Compound  Symmetry  Functional  Elastic constant C$_{66}$ [GPa]
Ba2As3  P21/c  ML-r2SCAN+rVV10  22.5
CuPd$_2$Ni$_3$  No. 12  ML-r2SCAN  85.1
ZnCd2Se3  Imm2  ML-r2SCAN+rVV10  11.3
Hf$_2$CaSrO$_6$  No. 26  ML-r2SCAN  96.8
Sb2OTeS  C2/m  ML-r2SCAN+rVV10  18.3
CuNbGeP  No. 129  ML-r2SCAN  109.6
Mn$_2$Se$_3$  No. 11  ML-r2SCAN  22.5
BiYO$_2$Te  No. 11  ML-r2SCAN  24.6